Machine-learning estimates, not calculations

- Cu(111) bonded to CrB-type YSi(111): ML-predicted r²SCAN+rVV10 (remark: this method has passed no lab check, and failed one on pairs that react) work of separation 2.42 J m-2
- CsF(100)/Ba₃P₄(110) interface: ML-predicted r²SCAN+rVV10 work of separation 0.43 J m-2
- P63/mmc Mo2GaC(0001) on Im-3m W(110): ML-predicted r²SCAN+rVV10 work of separation 5.84 J m-2
- Fm-3m Rh(111) on Pm-3m NiAl(110): ML-predicted r²SCAN+rVV10 work of separation 4.76 J m-2
- P63/mmc CuScO2(11-20) on Pm-3m KMgF3(100): ML-predicted r²SCAN+rVV10 work of separation 1.06 J m-2
- TiSb₂(110)/tetragonal GeO₂(110) interface: ML-predicted r²SCAN+rVV10 (remark: this method failed a lab check: work of separation) work of separation 1.04 J m-2
- Tl₂PtCl₆(111)/SiO₂(001) (I4̄2d) interface: ML-predicted r²SCAN+rVV10 work of separation 0.64 J m-2
- hexagonal CdS(101̄0)/CaS(100) interface: ML-predicted r²SCAN+rVV10 work of separation 0.55 J m-2
- VIr₃(100)/BeO(101̄0) interface: ML-predicted r²SCAN+rVV10 (remark: this method failed a lab check: work of separation) work of separation 1.73 J m-2
- MgO₂H₂(0001)/KLaTe₂(0001) interface: ML-predicted r²SCAN+rVV10 work of separation 0.4 J m-2
- HfIr₃(100)/tetragonal BaTiO₃(110) interface: ML-predicted r²SCAN+rVV10 (remark: this method failed a lab check: work of separation) work of separation 2.03 J m-2
- Bi₄Se₃(0001)/Ag₂BaSnSe₄(010) interface: ML-predicted r²SCAN+rVV10 (remark: this method failed a lab check: work of separation) work of separation 0.32 J m-2
- Zn(0001) bonded to wolframite-type InTaO₄(1̄11): ML-predicted r²SCAN+rVV10 (remark: this method failed a lab check: a work of adhesion's change between two substrates) work of separation 0.74 J m-2
- TiGe₂(111)/SiO₂(100) (I4̄2d) interface: ML-predicted r²SCAN+rVV10 (remark: this method failed a lab check: work of separation) work of separation 1.6 J m-2
- TiAlN₂(001) [rock salt (100)]/TbNiSb(100) interface: ML-predicted r²SCAN+rVV10 (remark: this method failed a lab check: work of separation) work of separation 2.14 J m-2
- Pb(111) bonded to Si₃N₄(0001) (β-silicon nitride type): ML-predicted r²SCAN+rVV10 (remark: this method failed its lab check) work of separation 0.7 J m-2
- Ta(111)/Ni₃Sn₄(100) interface: ML-predicted r²SCAN+rVV10 work of separation 4.5 J m-2
- BiSe₂(101̄)/LaAsTe(101) interface: ML-predicted r²SCAN+rVV10 work of separation 1.34 J m-2
- Nb₂C(201)/Y₂C(0001) interface: ML-predicted r²SCAN+rVV10 work of separation 2.76 J m-2
- TaNi₃(010)/Ni₃P(110) interface: ML-predicted r²SCAN+rVV10 work of separation 4.34 J m-2
- Ti₆O(0001)/zinc-blende BN(100) interface: ML-predicted r²SCAN+rVV10 (remark: this method failed a lab check: work of separation) work of separation 5.38 J m-2
- P63/mmc Ru2B3(10-12) on Pm-3m SrHg(100): ML-predicted r²SCAN+rVV10 work of separation 2.56 J m-2
- Pa(110)/ZnSe(110) interface: ML-predicted r²SCAN+rVV10 (remark: this method failed a lab check: work of separation) work of separation 1.99 J m-2
- TlF(100)/ZrS₃(001) interface: ML-predicted r²SCAN+rVV10 work of separation 0.27 J m-2